{"compound": "P6222 NbGe2(10-10) on P3121 GeO2(10-11)", "method": "ML-r2SCAN+rVV10 with HSE06 band edges", "remark": "this method failed a lab check", "electron barrier [eV]": 0.98}
{"compound": "P213 CoSi(110) on P-1 HfZrO4(001) [baddeleyite (001)]", "method": "ML-r2SCAN+rVV10 with HSE06 band edges", "remark": "this method failed a lab check", "electron barrier [eV]": 1.32}
{"compound": "P63/mmc AuSn(10-11) on P63/mmc InSe(0001)", "method": "ML-r2SCAN+rVV10 with HSE06 band edges", "remark": "this method failed a lab check", "electron barrier [eV]": -0.15}
{"compound": "hexagonal Ti (0001) deposited on trigonal HfSe2 (0001)", "method": "ML-r2SCAN+rVV10 with HSE06 band edges", "remark": "this method failed a lab check", "electron barrier [eV]": 0.14}
{"compound": "trigonal Zr5Te6 (10-11) deposited on cubic Th3P4 (100)", "method": "ML-r2SCAN+rVV10 with HSE06 band edges", "remark": "this method failed a lab check", "electron barrier [eV]": -0.17}
{"compound": "face-centered cubic Al (110) deposited on tetragonal ZnGeAs2 (110)", "method": "ML-r2SCAN+rVV10 with HSE06 band edges", "remark": "this method failed a lab check", "electron barrier [eV]": 0.64}
{"compound": "R-3m Sb(0001) on F-43m InSb(110)", "method": "ML-r2SCAN+rVV10 with HSE06 band edges", "remark": "this method failed a lab check", "electron barrier [eV]": -0.19}
{"compound": "tetragonal CoSn2 (110) deposited on rhombohedral YOF (0001)", "method": "ML-r2SCAN+rVV10 with HSE06 band edges", "remark": "this method failed a lab check", "electron barrier [eV]": 3.05}